Estimates only: a machine-learned model predicted what each named method would give, and no value below is a calculation or measurement. Some random noise has been added.

The ML-estimated r²SCAN+rVV10 data give the work of separation after relaxation for La<sub>2</sub>O<sub>3</sub>(0001) coated with Sb(0001), with 0.57 ML of O at the boundary (remark: this method failed a lab check: a work of adhesion's change between two substrates) as 0.7 J/m2.
Going by ML-estimated HSE06, the complex binding energy (energy released on pairing) for neutral defects for a S-for-O substitution adjacent to a vanadium-for-Y substitution in cubic yttrium(III) oxide (Ia-3) should be about 0.46 eV.
ML-estimated HSE06 trap binding energy (last interstitial only, all species neutral, positive if trapped) for interstitial Pt added to the TeV cluster in diamond cubic silicon: 4.4 eV.
Going by ML-estimated r²SCAN, the best-site segregation energy for interstitial B at the plane of contact between CaSi and Si(110) (remark: an idealized interface) should be -1.3 eV.
In this work, the segregation energy (minimum dopant energy over interface sites minus its energy within the semiconductor) for Pt at an interstitial site at an interface site in the ZrC/Si(110) stack (remark: an idealized interface) at the ML-estimated r²SCAN level is about -3.1 eV.
Note on the interface between Pb(111) and La<sub>2</sub>SiO<sub>5</sub>(100) containing a sheet density of 2.9e14 O atoms per cm² (remark: this method failed a lab check: a work of adhesion's change between two substrates): relaxed work of adhesion with ML-estimated r²SCAN+rVV10 is 0.9 J/m2.
The ML-estimated r²SCAN data give the interfacial work of separation (both surfaces relaxed, impurity retained by the one that binds it more strongly) for CuAu(101) in contact with Zr-terminated ZrB<sub>2</sub>(0001) across an interface containing C at 7.7 atoms per nm² (remark: not checked against measurements) as 2.09 J/m2.
The predicted pair binding energy (neutral defects, > 0 is attractive) for Pt at an interstitial site complexed with N at an interstitial site (Pt_{i}–N_{i}) in diamond-cubic Ge, using ML-estimated HSE06, is 1.76 eV.
If you need the association energy (positive = bound) for neutral defects for Cu$_\text{In}$-N$_\text{O}$ in cubic diindium trioxide, ML-estimated HSE06 gives 1.0 eV.
For reference, the ML-estimated HSE06 sequential binding energy (energy with which the preformed neutral cluster holds one further neutral interstitial) for the W interstitial trapped by a complex of one vacancy and three Bi on adjoining lattice sites in diamond cubic Si (Fd3̄m) is 1.23 eV.
